A fitted model's guesses for known or invented materials

We ran ML-r2SCAN+rVV10 with HSE06 band edges on the O_Se defect in CdInPSe (space group No. 160) (remark: further charges may be stable) and found that its (0/−1) CTL above the VBM is 1.80 eV.
We ran ML-r2SCAN+rVV10 with HSE06 band edges on Na(110) on InTaO4(010) (wolframite structure) and found that its Schottky barrier Φn is 1.27 eV.